At the ML-DFT-HSE06 level, Ba₃FeMo₂O₉ in #99 shows a predicted Eg of 0.69 eV.
At the ML-DFT-HSE06 level, KClO₄ in #141 shows a predicted Eg of 7.95 eV.
According to ML-DFT-HSE06, Ge₄Te₃S in #166 has a predicted Eg of 0.36 eV.
At the ML-DFT-HSE06 level, Ag2Be2SnS5 in P21/c shows a predicted Eg of 2.05 eV.
At the ML-DFT-HSE06 level, In2CuO in Cmcm shows a predicted Eg of 0.00 eV.
At the ML-DFT-HSE06 level, RbSc₂PS₂ in #164 shows a predicted Eg of 1.03 eV.
At the ML-DD-r2SCANH with spin-orbit coupling level, Cs₃Ca₂I₂Br₅ in #111 shows a predicted Eg of 6.68 eV.
According to ML-DD-r2SCANH with spin-orbit coupling, CuSnPS in #29 has a predicted Eg of 0.75 eV.
According to ML-DFT-HSE06, GeAs₂Se₅ in #4 has a predicted Eg of 1.86 eV.
According to ML-DFT-HSE06, AgBi(SeO₄)₂ in #82 has a predicted Eg of 3.51 eV.
According to ML-DFT-HSE06, Cd₂PI in #33 has a predicted Eg of 2.17 eV.
At the ML-DFT-HSE06 level, C₁₅H₁₂CdN₄O₄ in #129 shows a predicted Eg of 3.83 eV.
According to ML-DFT-HSE06, C₁₀H₁₀CoCl₄O₄ in #14 has a predicted Eg of 3.97 eV.
According to ML-DFT-HSE06, PtVIr₅SnP₂ in #146 has a predicted Eg of 0.00 eV.
According to ML-DFT-HSE06, Pu₄CuMo₃O₂₄ in #54 has a predicted Eg of 2.61 eV.
At the ML-DFT-HSE06 level, KTlY₂Hg₂Te₆ in #59 shows a predicted Eg of 1.43 eV.
According to an ML model of an optimally tuned hybrid with spin-orbit coupling, Ca₃MnSn₉S₁₆ in #123 has a predicted Eg of 0.57 eV.
At the ML-DFT-HSE06 level, B₂PH₈N₃F₁₀ in #140 shows a predicted Eg of 8.97 eV.
According to ML-DFT-HSE06, C₁₀H₁₆Cl₃As₅Os in #15 has a predicted Eg of 3.05 eV.
According to ML-DFT-HSE06, Ca₂CoO₄ in #14 has a predicted Eg of 3.00 eV.
According to ML-DFT-HSE06, CaZr₄N₆ in #9 has a predicted Eg of 2.18 eV.
According to ML-DFT-HSE06, K₃Ba₂RaOs₃O₁₂ in #12 has a predicted Eg of 1.66 eV.
According to ML-DFT-HSE06, K₂ZrO₃ in #15 has a predicted Eg of 5.39 eV.
According to ML-DFT-HSE06, AgSb7Te16F48 in P1 has a predicted Eg of 0.97 eV.
At the ML-GW (G₀W₀@r2SCAN) level, Ba₂Y₂HfPdS₈ in #12 shows a predicted Eg of 1.69 eV.
According to ML-DFT-HSE06, K₄CdNb₂S₈ in #2 has a predicted Eg of 2.98 eV.
According to ML-DFT-HSE06, Ti₇FeTe₈S₃ in #6 has a predicted Eg of 0.00 eV.
According to ML-DFT-HSE06, Ra₂CrO₄ in #62 has a predicted Eg of 3.10 eV.
At the ML-DFT-HSE06 level, Ba₂Zr₃VF₂₀ in #1 shows a predicted Eg of 3.79 eV.
According to ML-DFT-HSE06, Ca₂AlPbN in #11 has a predicted Eg of 0.18 eV.
According to ML-DFT-HSE06, Cd₂ZnSe₂S in #36 has a predicted Eg of 2.03 eV.
According to ML-DFT-HSE06, C₄H₈CaO₁₀P₂ in #13 has a predicted Eg of 6.52 eV.